A fitted model's guesses for materials that may not exist.

ML-r2SCAN predicts that orthorhombic Si2SnIr3 (Cmmm) has a bulk modulus K of 208 GPa.
ML-r²SCAN+rVV10 predicts that Cs6NiSi2S8 (P-1) has a bulk modulus K of 17.9 GPa.
ML-PBEsol gives hexagonal intermetallic RbK2Pt8 (P6_3/mmc) a bulk modulus K of 131 GPa.
ML-r2SCAN gives NaAg(NO3)2 (P41) a bulk modulus K of 28.1 GPa.
ML-r2SCAN predicts that monoclinic intermetallic Zr4ZnGa11 (C2/m) has a bulk modulus K of 107 GPa.
ML-r2SCAN gives tetragonal strontium magnesium zinc silicide (SrMgZnSi2) (I-4m2) a bulk modulus K of 62 GPa.
ML-r²SCAN+rVV10 predicts that MoGa6Al7Sb6As7Cr (R3) has a bulk modulus K of 66 GPa.
ML-r2SCAN predicts that orthorhombic intermetallic RaNi2Zn (Pmma) has a bulk modulus K of 43.2 GPa.
ML-r²SCAN+rVV10 predicts that triclinic CdAlSi5As3 (P1) has a bulk modulus K of 81 GPa.
ML-r2SCAN gives CaScAuZn (F-43m) a bulk modulus K of 70 GPa.
ML-r2SCAN predicts that tetragonal intermetallic Ca6AgGa (I4/mmm) has a bulk modulus K of 24.6 GPa.
ML-r2SCAN gives tetragonal Ir6AsSn (P4/mmm) a bulk modulus K of 283 GPa.
ML-r²SCAN+rVV10 gives triclinic La7Cd16Zn8WSe32 (P1) a bulk modulus K of 54 GPa.
ML-r2SCAN gives tetragonal intermetallic VCo4Pt3 (I4/mmm) a bulk modulus K of 210 GPa.
ML-r2SCAN gives trigonal Y3BeB3S (P3m1) a bulk modulus K of 115 GPa.
ML-r2SCAN predicts that orthorhombic magnesium nickel nitride (Mg2Ni3N5) (Cmc2_1) has a bulk modulus K of 124 GPa.